# Predictions of a model fitted to DFT for materials that may not exist (not simulated directly)

[ML-HSE06] ScNb3(PO4)6 (R3): electronic part of the relative permittivity (εel) = 3.1
[ML-r2SCAN with HSE06 band edges] Be7SiN6 (P4_2/nnm), Si vacancy (remark: further charges may be stable): ε(0/−) − Ev = 1.5 eV
[ML-r²SCAN] AlAsO4 (Cmcm): high-frequency dielectric constant ε∞ (r2SCAN) = 3.2
[ML-r²SCAN] Pt3Ni on amorphous ZrO2, with 2 O/nm² at the interface (remark: a learned potential made the glass; this method failed a lab check): metal gate effective work function = 5.3 eV
[an ML model of a dielectric-dependent hybrid+SOC] junction between β-Ga2O3 and β-Al0.75In0.5Ga0.75O3, coherently strained to (−201)-oriented β-Al0.5Ga1.5O3 (remark: this method failed a lab check): electron barrier from β-Ga2O3 into β-Al0.75In0.5Ga0.75O3 = 0.1 eV
[ML-r²SCAN] Ca2CrIrO6 (I4/m): electron band mass = 1.7 m₀
[ML-r²SCAN] TiZn5 (Cmmm): plasma frequency = 4.3 eV
[ML-r²SCAN] Y2Rh5Zn5(111) surface (Pmmm): vacuum work function = 4.0 eV
[ML-r²SCAN] Na10O3Cl4 (I4/mmm): electron band mass = 0.4 m₀
[ML-r²SCAN] VAg5Rh2 (I4/mmm): estimated bandgap = 0.0 eV
[ML-r2SCANh] Pb4GdSb3O13 (C2): total (electronic + ionic) dielectric constant = 38
[ML-r²SCAN] FeSc(100) surface (P4/mmm): vacuum work function = 3.2 eV
[ML-r²SCAN] Cs4La3Ta2InO13 (Pca2_1): formation enthalpy = -2.9 eV per atom
[ML-r²SCAN] NbCoRu(101) surface (Imma): vacuum work function = 4.0 eV
[ML-r²SCAN] Na4WSe4S (P-1), neutral S vacancy, at the S-rich extreme: E_f = 3.0 eV
[ML-r2SCAN+rVV10] CdGa3Hg2Sb3S3 (P21), Hg and Ga on each other's sites, charge: 0: energy cost of swapping two nearby atoms = 0.6 eV
[ML-r²SCAN] HfRuIrGa (F-43m) (remark: without LO-TO splitting): highest optical phonon frequency at Γ = 204 1/cm
[an ML model of a dielectric-dependent hybrid+SOC] junction between β-Al0.75Ga1.25O3 and β-Al1.5Ga0.5O3, coherently strained to (010)-oriented β-Ga2O3 (remark: this method failed a lab check): hole barrier from β-Al0.75Ga1.25O3 into β-Al1.5Ga0.5O3 = 0.2 eV
[ML-r2SCAN+rVV10] (B2O3)0.455(MgO)0.374(La2O3)0.171 glass (remark: a learned potential made the glass): density = 3.7 g cm⁻³
[ML-HSE06+SOC] junction between AlAs0.375P0.625 and Al0.6875Ga0.3125As, coherently strained to (110)-oriented GaAs (remark: this method failed a lab check): hole barrier from AlAs0.375P0.625 into Al0.6875Ga0.3125As = -0.4 eV
[ML-r²SCAN] Sr6CdHf(BO3)6 (R-3): Tr(κL)/3 of the isotopically pure material at 300 K (BTE, r2SCAN functional) = 1.5 W/(m·K)
[ML-r2SCAN+rVV10] Zr0.72Mg0.28O0.79N0.62 glass (remark: a learned potential made the glass): elastic modulus (E) = 141 GPa
[ML-r2SCAN+rVV10] Mo24H44Sb2O10 (P-1): bulk modulus = 56 GPa
[ML-HSE06] PtBe5 (F-43m): electronic part of the relative permittivity (εel) = 20
[ML-r²SCAN] CaSc2Ge2Rh (P2_1/m): bulk modulus = 83 GPa
[ML-r2SCAN+rVV10] Cd4S3O (Pmm2): Tr(κL)/3 of the isotopically pure material at 300 K (BTE, r2SCAN functional) = 5 W/(m·K)
[ML-r2SCAN+rVV10] 1T-TaSe2–1L PdSe2 interface: unrelaxed W_sep = 0.3 J m⁻²
[ML-r2SCAN+rVV10] Fr4Rb2TeH6 (C2): mh = 1.9 m₀
[ML-r²SCAN] Sc2Pt9Bi(110) surface (P4/mmm): γ_surf = 1.7 J m⁻²
[ML-r²SCAN] Tl6PbCdSc4S12(03-2) surface (P-1): ionization potential (IP) = 5.0 eV
[ML-GGA-PBEsol] MoPt3 (R-3m), (0001) surface: vacuum work function = 5.5 eV
[ML-r²SCAN] Tl2Te (P-62m): average linear thermal expansion coefficient at 300 K = 27 10⁻⁶/K